Surrogate-model predictions

We ran ML-r2SCAN+rVV10 on Im-3m Na(111) on Pm-3m SrZrO3(100) (remark: this method failed a lab check: work of separation) and found that its work of separation per unit area is 0.8 J/m2.
When Cmcm Pd3Te2(021) on Fm-3m InTe(111) is calculated with ML-r2SCAN+rVV10, the work of separation per unit area is 1.55 J/m2.
We ran ML-r2SCAN+rVV10 on the Pnma Ni₂Si(101)/Fm3̄m Al(111) interface and found that its work of separation per unit area is 3.23 J/m2.
When the P6/mmm Li₃N(112̄0)/P2₁/c ZrO₂(111) interface is calculated with ML-r2SCAN+rVV10, the work of separation per unit area is 2.21 J/m2.
We ran ML-r2SCAN+rVV10 on I4/mcm V5Si3(100) on I4/mcm Co2B(101) and found that its work of separation per unit area is 4.89 J/m2.
When the Pm3̄m ScAl₃(100)/P4/mmm BaNb₄O₆(100) interface is calculated with ML-r2SCAN+rVV10, the work of separation per unit area is 3.11 J/m2.
When the Pm3̄m HfRu(110)/Pm3̄m YPt₃(110) interface is calculated with ML-r2SCAN+rVV10, the work of separation per unit area is 4.85 J/m2.
We ran ML-r2SCAN+rVV10 on the I4/mmm Ca₄Sb₂O(001)/Fm3̄m SrO(100) interface and found that its work of separation per unit area is 0.55 J/m2.
We ran ML-r2SCAN+rVV10 on the Fd3̄m LiGa(100)/Fm3̄m LiBr(100) interface (remark: this method failed a lab check: work of separation) and found that its work of separation per unit area is 0.27 J/m2.
We ran ML-r2SCAN+rVV10 on the Fm3̄m Ni(100)/P2₁/c Pd₇Se₂(001) interface and found that its work of separation per unit area is 3.4 J/m2.
We ran ML-r2SCAN+rVV10 on Ni(111) on Al2SiO5(101) (andalusite structure) (remark: this method failed a lab check: a work of adhesion's change between two substrates) and found that its interface separation energy is 0.97 J/m2.
When the Fm3̄m VH₂(111)/Cmcm Ca₃VN₃(010) interface is calculated with ML-r2SCAN+rVV10 (remark: this method failed a lab check: work of separation), the work of separation per unit area is 0.97 J/m2.
When Pm-3m Pd3Sn(100) on P63/mmc NiSb(10-11) is calculated with ML-r2SCAN+rVV10, the work of separation per unit area is 3.2 J/m2.
When a film of La(001) on NaTaO₃(010) is calculated with ML-r2SCAN+rVV10 (remark: this method failed a lab check: a work of adhesion's change between two substrates), the interface separation energy is 1.17 J/m2.
When the Pm3̄m VTc(110)/P4₂/mnm Ti₂N(110) interface is calculated with ML-r2SCAN+rVV10, the work of separation per unit area is 4.19 J/m2.
We ran ML-r2SCAN+rVV10 on the P6₃/mmc Be(101̄1)/Fm3̄m LaH₂(111) interface and found that its work of separation per unit area is 1.87 J/m2.
When Ta(110) on TaN(10−10) (tungsten carbide structure) is calculated with ML-r2SCAN+rVV10 (remark: this method has passed no lab check, and failed one on pairs that react), the interface separation energy is 4.15 J/m2.
We ran ML-r2SCAN+rVV10 on Fm-3m Ir(100) on P42/mnm MgSb2O6(001) (remark: this method failed a lab check: work of separation) and found that its work of separation per unit area is 3.07 J/m2.
We ran ML-r2SCAN+rVV10 on P63mc BeO(11-20) on R-3m Sr3V2O8(0001) and found that its work of separation per unit area is 0.64 J/m2.
We ran ML-r2SCAN+rVV10 on the C2/m Pt₃Si(111̄)/P6/mmm YB₂(101̄1) interface and found that its work of separation per unit area is 3.51 J/m2.
We ran ML-r2SCAN+rVV10 on a film of Fe(110) on ReO₃(110) (remark: this method has passed no lab check, and failed one on pairs that react) and found that its interface separation energy is 1.5 J/m2.
We ran ML-r2SCAN+rVV10 on F-43m ScAuSn(100) on Pmn21 Te2SO7(010) and found that its work of separation per unit area is 0.77 J/m2.
When the Pm3̄m YPt₃(111)/P3̄m1 HfTe₂(0001) interface is calculated with ML-r2SCAN+rVV10, the work of separation per unit area is 1.23 J/m2.
When the Pm3̄m ScPt₃(111)/Pnma InSbS₃(001) interface is calculated with ML-r2SCAN+rVV10 (remark: this method failed a lab check: work of separation), the work of separation per unit area is 1.62 J/m2.
When a film of Cu(111) on LiYF₄(112) is calculated with ML-r2SCAN+rVV10 (remark: this method failed a lab check: a work of adhesion's change between two substrates), the interface separation energy is 0.44 J/m2.
When the Fddd TiSi₂(001)/P3̄m1 CaMg₂As₂(101̄1) interface is calculated with ML-r2SCAN+rVV10 (remark: this method failed a lab check: work of separation), the work of separation per unit area is 1.16 J/m2.
When I-42d MgSiAs2(110) on Fm-3m Rb2O(111) is calculated with ML-r2SCAN+rVV10, the work of separation per unit area is 0.42 J/m2.
When a film of Ir(001) on TaSi₂(101̄1) is calculated with ML-r2SCAN+rVV10 (remark: this method has passed no lab check, and failed one on pairs that react), the interface separation energy is 5.15 J/m2.
We ran ML-r2SCAN+rVV10 on the P3̄m1 TiTe₂(0001)/Fm3̄m DyH₂(111) interface and found that its work of separation per unit area is 1.31 J/m2.
When Pnma Cr3C2(001) on Fd-3m YIr2(100) is calculated with ML-r2SCAN+rVV10, the work of separation per unit area is 4.46 J/m2.
We ran ML-r2SCAN+rVV10 on the Pbcn Mo₂C(111)/P4₂/mnm MoO₂(001) interface and found that its work of separation per unit area is 2.87 J/m2.
When the Cmcm CaAg(010)/Fm3̄m Ir(110) interface is calculated with ML-r2SCAN+rVV10, the work of separation per unit area is 3 J/m2.